A machine-learned model estimated all of the following values to approximate the stated functional; they are not calculations or measurements. Some random noise has been added.

The entry for the Al_Ga–Te_P complex in GaP records the ML-DFT-HSE06 binding energy (positive if they attract) (between neutral defects) as 0.5 eV.
With exchange and correlation described by ML-DFT-HSE06, the binding energy E$_b$ (positive means attraction) for neutral defects for the Pt–Ti complex (Pt$_\text{i}$–Ti$_\text{i}$) in beta-Ga$_2$O$_3$ (C2/m, no. 12) is 1.1 eV.
The ML-DFT-HSE06 data give the association energy for neutral pair from neutral constituents (positive means attraction) for a vacancy–germanium defect pair (Vac_Y–Ge_Y) in C-type yttria as about 4.5 eV.
The ML-DFT-HSE06 value of the complex binding energy (neutral pair from neutral constituents, > 0 is attractive) for Br on Se's site next to interstitial Mo in 2H-WSe2 (P63/mmc) is 0.75 eV.
ML-DFT-HSE06 complex binding energy (> 0 is attractive) for neutral defects for a Ba substitutional on B neighboring interstitial Mn (Ba_B–Mnᵢ) in hexagonal BN: about 5.7 eV.
